Output of a DFT surrogate

ML-r²SCAN+rVV10 predicts that Bi2Te3 monolayer/Pb(111) has an ideal work of separation (unrelaxed) of 0.43 J/m2.
ML-r2SCAN predicts that the (1 1 2) surface of VBa2KO5 (I4/mcm) has a surface energy γ of 0.56 J/m2.
ML-HSE06 + SOC gives the interface of In0.25Al0.5625Ga0.1875N with In0.125Al0.5625Ga0.3125N, pseudomorphic on GaN(0001) (remark: this method failed a lab check) a conduction band discontinuity ΔEc (positive if higher in In0.125Al0.5625Ga0.3125N) of 0.35 eV.
ML-r²SCAN+rVV10 gives the (0 1 0) surface of Bi9Sc3MgSeS18 (Amm2) (from the bulk band edges) an ionization potential (IP) of 5.70 eV.